crystal & functional & remark & valence offset (film less substrate) [eV] \\
\hline
orthorhombic Sr₂SnS₄(010)/cubic PbS(100) interface & ML-r²SCAN+rVV10 with HSE06 band edges & - & -1.53 \\
monoclinic ScNbO₄(010)/trigonal La₂O₂S(0001) interface & ML-r²SCAN+rVV10 with HSE06 band edges & - & -1.44 \\
hexagonal BN(0001)/orthorhombic CaB₂O₄(101) interface & ML-r²SCAN+rVV10 with HSE06 band edges & - & 1.79 \\
orthorhombic AgCu₂PS₄(010)/orthorhombic TlI(010) interface & ML-r²SCAN+rVV10 with HSE06 band edges & - & -0.29 \\
SiO₂(101) [P4₁2₁2]/orthorhombic ScAlN₂(100) [wurtzite (11-20)] interface, lattice match 2 & ML-r²SCAN+rVV10 with HSE06 band edges & - & -2.71 \\
R-3 NiTiO3(0001) on Fm-3m SrS(100) & ML-r²SCAN+rVV10 with HSE06 band edges & - & -1.18 \\
orthorhombic AgCuS(100)/tetragonal Ba₂ZnN₂(110) interface, lattice match 2 & ML-r²SCAN+rVV10 with HSE06 band edges & - & 0.13 \\
rhombohedral RbSmSe₂(0001)/tetragonal Cu₂CdSiTe₄(110) interface, lattice match 2 & ML-r²SCAN+rVV10 with HSE06 band edges & 4f levels left out & 0.80 \\
Fm-3m CaO(100) on Cm B4C(010) & ML-r²SCAN+rVV10 with HSE06 band edges & - & -2.22 \\
monoclinic Cu₂SiS₃(010)/monoclinic MgMoO₄(110) interface & ML-r²SCAN+rVV10 with HSE06 band edges & - & 3.23 \\
cubic SiC₂N₄(110)/hexagonal CaIn₂P₂(101̄0) interface & ML-r²SCAN+rVV10 with HSE06 band edges & - & -3.28 \\
orthorhombic SrCO₃(001)/tetragonal Pr₂O₂Te(101) interface & ML-r²SCAN+rVV10 with HSE06 band edges & 4f levels left out & -3.41 \\
Fm-3m BaF2(111) on 4H SiC(11-20) & ML-r²SCAN+rVV10 with HSE06 band edges & - & -5.29 \\
orthorhombic RbO(011)/rhombohedral Fe₂O₃(101̄1) interface & ML-r²SCAN+rVV10 with HSE06 band edges & - & 1.51 \\
tetragonal InGaSb₂(100) [zincblende (110)]/rhombohedral LaAlO₃(112̄0) interface & ML-r²SCAN+rVV10 with HSE06 band edges & - & 3.64 \\
HfO₂(001) [Pbca]/tetragonal GeO₂(100) interface, lattice match 2 & ML-r²SCAN+rVV10 with HSE06 band edges & - & -0.20 \\
Fm-3m Ar(111) on P3221 SiO2(10-10) & ML-r²SCAN+rVV10 with HSE06 band edges & - & -0.73 \\
orthorhombic TlI(001)/orthorhombic Y₃TaO₇(110) interface & ML-r²SCAN+rVV10 with HSE06 band edges & - & 1.76 \\
Fm-3m SrO(100) on R-3 BaSnF6(10-10) & ML-r²SCAN+rVV10 with HSE06 band edges & - & 5.43 \\
fluorite CaF₂(111)/tetragonal CuInS₂(110) interface & ML-r²SCAN+rVV10 with HSE06 band edges & - & -4.84 \\
zinc-blende AlSb(110)/orthorhombic CaH₂(001) interface & ML-r²SCAN+rVV10 with HSE06 band edges & - & 2.15 \\
tetragonal AgAlS₂(110)/tetragonal MnF₂(100) interface & ML-r²SCAN+rVV10 with HSE06 band edges & - & 1.07 \\
hexagonal GaS(0001)/trigonal Se(101̄0) interface & ML-r²SCAN+rVV10 with HSE06 band edges & - & -0.72 \\
P63/mmc Al5C3N(0001) on P4/nmm BaHBr(001) & ML-r²SCAN+rVV10 with HSE06 band edges & - & 1.72 \\
rhombohedral GeTe(112̄0)/cubic BaSe(100) interface & ML-r²SCAN+rVV10 with HSE06 band edges & - & 1.30 \\
stannite Cu₂CdSnTe₄(101)/hexagonal ZnO(0001)A interface & ML-r²SCAN+rVV10 with HSE06 band edges & - & 1.93 \\
Pn-3m SiC2N4(110) on R-3m SnSb2Te4(0001) & ML-r²SCAN+rVV10 with HSE06 band edges & - & -2.62 \\
tetragonal Si₃Ge(112) [diamond structure (110)]/hexagonal perovskite Ba₅Nb₄O₁₅(0001) interface & ML-r²SCAN+rVV10 with HSE06 band edges & - & 1.36 \\
monoclinic Cu₂GeS₃(010)/cubic HfPdSn(110) interface, lattice match 2 & ML-r²SCAN+rVV10 with HSE06 band edges & - & -0.32 \\
R3m GeTe(11-20) on Fm-3m Cs2SnCl6(110) & ML-r²SCAN+rVV10 with HSE06 band edges & - & 3.51 \\
tetragonal BaTe₃(001)/cubic RbMnF₃(100) interface & ML-r²SCAN+rVV10 with HSE06 band edges & - & 0.40 \\
Pnma Ca2SiO4(010) on R-3m RbHoSe2(10-14) & ML-r²SCAN+rVV10 with HSE06 band edges & 4f levels left out & -2.30 \\